Surrogate-model predictions

ML-predicted HSE06 gives a complex of Ga-site La and As-site Si in cubic GaAs (remark: shallow levels aren't counted) a charge-state transition level (−1/0) under the CBM of 1.1 eV. ML-HSE06 gives a complex of Hf-site Ni and a vacant Hf site in baddeleyite-type HfO2 (remark: shallow levels aren't counted) a charge-state transition level (−7/−6) under the CBM of 0.16 eV. ML-predicted HSE06 predicts that a complex of Si-site F and a Na interstitial in 4H-SiC (space group P63mc) (remark: shallow levels aren't counted) has a charge-state transition level (+1/+2) under the CBM of 1.87 eV.